Output of a DFT surrogate for possibly hypothetical materials

Compound; Space group; Method; Smallest principal value of unscreened ħω_p [eV]
CaLa5; P6/mmm; ML-r2SCAN; 2.40
AgGa; Pmmn; ML-r2SCAN; 6.22
La3InGaCo5; P4/mmm; ML-r2SCAN; 1.85
monoclinic La3Ru2Sn3; C2/m; ML-r2SCAN; 2.25
monoclinic EuPd2(SO4)4; C2/m; ML-r2SCAN; 0.18
HoNiGe; Pnma; ML-r2SCAN; 3.13
trigonal La2Mn3Co7Ir3Rh; P3m1; ML-r2SCAN; 1.70
orthorhombic Cr2TiFe; Pmmm; ML-r2SCAN; 2.47
tetragonal W3S2; I4/mmm; ML-r2SCAN+rVV10; 1.65
tetragonal YIr8; I4/mmm; ML-r2SCAN; 4.30
hexagonal Ca10Si3S3; P-62m; ML-r2SCAN; 0.72
monoclinic LaIn3Sn2; C2/m; ML-r2SCAN; 2.99
orthorhombic LaYPu2Cu2Ge6; Imm2; ML-r2SCAN; 1.31
CrPdPt6; P4/mmm; ML-r2SCAN; 4.76
tetragonal FePtPd; I4mm; ML-r2SCAN; 5.62
orthorhombic BaPt2Ga3; Cmcm; ML-r2SCAN; 3.12
monoclinic Ni3PdAs8; C2/m; ML-r2SCAN+rVV10; 3.30
Zr4SnN2; Cmcm; ML-r2SCAN; 2.29
orthorhombic SrRu2Si2; Fddd; ML-r2SCAN; 1.40
hexagonal YFe2RuPt2; P6/mmm; ML-r2SCAN; 2.94
monoclinic TaMnAlVGa4; C2; ML-r2SCAN; 2.28
monoclinic RuBiGe; P21/c; ML-r2SCAN; 1.78
orthorhombic CaMgIn9GaOs4; Pmmm; ML-r2SCAN; 2.16
hexagonal La6FeGe2; P-62m; ML-r2SCAN; 1.61